Machine-learning estimates, not calculations

crystal	method	remark	separation work [J/m^2]
LuRh₂ (111) [Fd3̄m] on a SrZn₂P₂ (0001) [P3̄m1] substrate	ML-estimated r2SCAN+rVV10	this method failed a lab check: work of separation	2.29